ML estimates for possibly hypothetical materials (not calculations):

Calculations on β-Al1.25In0.5Ga0.25O3/β-Al0.25In0.25Ga1.5O3 on β-AlGaO3(010) with an ML model of a dielectric-dependent hybrid + SOC (remark: this method failed a lab check) yield a VBM of β-Al1.25In0.5Ga0.25O3 relative to β-Al0.25In0.25Ga1.5O3 of -0.1 eV.

With ML-r²SCAN, quasi-harmonic to first order, we obtain for Ba5CuLa5Ni4O20 (#1) an αV/3 at room temperature (r2SCAN) of 12 10⁻⁶/K.

With ML-r²SCAN+rVV10, we obtain for the (001) Ag2S4ScY surface (#10) a surface energy per unit area of 0.6 J m⁻².

With ML-DFT-r2SCAN, we obtain for CaAg2AlS4 (I-42m) a shear modulus μ of 18 GPa.

With ML-r²SCAN+rVV10, we obtain for bilayer VS2Br2 (remark: this method failed a lab check) a reversible work of separation per unit interface area of 0.22 J m⁻².

With ML-DFT-r2SCAN, we obtain for Ca2SeS4 (P-1) a formation energy from the elements of -1.3 eV per atom.

With ML-DFT-r2SCAN, we obtain for C10La8ReSi2 (#164) a plasma frequency of 1.9 eV.

Calculations on the (010) surface of AgZn2InS4 (Cm) with an ML model of the study of adsorption in HSE06+D4 (starting from r²SCAN's structures) yield an energy of adsorption of CO from the D4-corrected HSE06 hybrid functional of -0.6 eV.